Machine-learning estimates, not calculations

Crystal & Functional & Remark & Work of separation [J/m²] \\
\hline
Bi (0001)–V$_{2}$C (111) interface & estimated r2SCAN+rVV10 & this method has passed no lab check, and failed one on pairs that react & 1.7 \\
Fd$\bar{3}$m YPt$_{2}$ (110)/Pnma Cr$_{3}$C (011) stack & estimated r2SCAN+rVV10 & - & 4.1 \\
I4/mcm Mo$_{2}$B (211)/Fm$\bar{3}$m Pt (111) stack & estimated r2SCAN+rVV10 & - & 5 \\
Im$\bar{3}$m K (110)/P6$_{3}$/mmc Zr (0001) stack & estimated r2SCAN+rVV10 & - & 1 \\
I4/mmm TiAl$_{3}$ (101)/P4/nmm ZrSiS (001) stack & estimated r2SCAN+rVV10 & - & 1.5 \\
Immm CsO(010) on I4/mcm BaTe2(100) & estimated r2SCAN+rVV10 & - & 0.7 \\
Fm$\bar{3}$m Al (111)/Im$\bar{3}$m W (100) stack & estimated r2SCAN+rVV10 & - & 4.8 \\
P4/mmm MnPd (110)/P6$_{3}$/mmc Mg$_{3}$BN$_{3}$ (10$\bar{1}$0) stack & estimated r2SCAN+rVV10 & this method failed a lab check: work of separation & 1.7 \\
I4$_{1}$/amd ScVO$_{4}$ (100)/P3$_{1}$21 Te (10$\bar{1}$0) stack & estimated r2SCAN+rVV10 & - & 0.3 \\
Cmcm ZrSi$_{2}$ (010)/Cmcm InBr (110) stack & estimated r2SCAN+rVV10 & this method failed a lab check: work of separation & 1.3 \\
P63/mmc Ti2AlN(0001) on R-3m NaTmS2(10-14) & estimated r2SCAN+rVV10 & this method failed a lab check: work of separation & 2.1 \\
Fm$\bar{3}$m TbAs (100)/I2$_{1}$3 Hg$_{3}$S$_{2}$Cl$_{2}$ (100) stack & estimated r2SCAN+rVV10 & this method failed a lab check: work of separation & 1 \\
Pnma Mg2SiO4(010) on F-43m BAs(110) & estimated r2SCAN+rVV10 & - & 1.4 \\
Pm$\bar{3}$m HfRu (110)/Fm$\bar{3}$m Pt (100) stack & estimated r2SCAN+rVV10 & - & 5.4 \\
Pnma Pd$_{3}$B (001)/P4$_{2}$/mnm Ti$_{2}$N (110) stack & estimated r2SCAN+rVV10 & - & 4.1 \\
P63/mmc Be(0001) on Pm-3m SmRh(110) & estimated r2SCAN+rVV10 & - & 2.9 \\
P6$_{3}$/mmc Cd (10$\bar{1}$0)/Fm$\bar{3}$m Ir$_{2}$P (110) stack & estimated r2SCAN+rVV10 & - & 2.4 \\
Al(111) on Ti-ended PbTiO3(100) (tetragonal perovskite structure) & estimated r2SCAN+rVV10 & this method failed a lab check: a work of adhesion's change between two substrates & 1.3 \\
P$\bar{3}$m1 SrMg$_{2}$N$_{2}$ (0001)/R$\bar{3}$m RbSmO$_{2}$ (0001) stack & estimated r2SCAN+rVV10 & - & 0.2 \\
P4/mmm TaRu (101)/Fm$\bar{3}$m ErAs (100) stack & estimated r2SCAN+rVV10 & - & 2.5 \\
Immm Ti$_{3}$B$_{4}$ (001)/Pa$\bar{3}$ MgSe$_{2}$ (110) stack & estimated r2SCAN+rVV10 & this method failed a lab check: work of separation & 2.7 \\
Fd$\bar{3}$m NdPt$_{2}$ (110)/Pnma GdGaO$_{3}$ (001) stack & estimated r2SCAN+rVV10 & this method failed a lab check: work of separation & 2.1 \\
Pm$\bar{3}$m LiTl (110)/I4/mcm Mo$_{5}$Si$_{3}$ (110) stack & estimated r2SCAN+rVV10 & - & 2.1 \\
Pm$\bar{3}$m Ba$_{3}$SnO (111)/Fm$\bar{3}$m Na$_{2}$O (111) stack & estimated r2SCAN+rVV10 & this method failed a lab check: work of separation & 0.7 \\